Provenance: each value below was estimated by a machine-learned model emulating the named method, and none was calculated or measured. Some random noise has been added.

In the case of an extra Pd atom between lattice sites in the interfacial region of ScRh/SiGe(110) (remark: an idealized interface), the interface segregation energy (referenced to the dopant inside the semiconductor, negative if the best interface site attracts it) from surrogate DFT (r2SCAN) is -1.3 eV.
In surrogate hybrid DFT (HSE06), the interstitial-to-cluster binding energy associated with the Ti interstitial attached to the Zn3V cluster in diamond-cubic Ge (Fd-3m) (remark: all defects neutral) is 2.0 eV.
In the surrogate DFT (r2SCAN) description of the Ni(111)/ZrO2(001) (baddeleyite type) stack with 2.5 atoms of S per square nanometre between the layers (remark: not checked against measurements), the work of adhesion (energy per area to part the interface into relaxed surfaces, leaving the impurity where the energy is lower) is about 0.4 J m⁻².
Entry for the V_O–Co_Ti center in rutile (TiO2): surrogate hybrid DFT (HSE06) binding energy Eb (positive means attraction) for neutral defects = about 2.43 eV.
The surrogate r2SCAN+rVV10 value of the relaxed work of separation (cost per unit area of detaching the film, with the impurity on the more favourable face) for the interface between Rh(111) and Ti-terminated 312 MAX-structured Ti3SiC2(0001) containing 14.1 atoms/nm² of Al (remark: this method has passed no lab check, and failed one on pairs that react) is 4.5 J m⁻².
The surrogate hybrid DFT (HSE06) value of the pairing energy (positive means attraction) for neutral pair from neutral constituents for a complex of aluminum at a substitutional site and fluorine at a substitutional site in diamond cubic Si is 2.06 eV.
System: the nickel-phosphorus pair (Ni_{Si}–P_{Ge}) in zinc-blende SiGe (F-43m, No. 216, an ordered alloy); functional: surrogate hybrid DFT (HSE06); association energy (neutral pair from neutral constituents, energy cost of separating the pair): 1.9 eV.
Note that the surrogate hybrid DFT (HSE06) binding energy (positive if they attract) (between neutral defects) for a Co interstitial defect complexed with a Pt interstitial defect (Coᵢ–Ptᵢ) in hafnon (hafnium silicate) is about 2.0 eV.
For reference, the surrogate hybrid DFT (HSE06) cumulative binding energy for the vacancy-centred Te2SnV cluster in diamond cubic silicon (Fd-3m, no. 227) (remark: all defects neutral) is 6.62 eV.
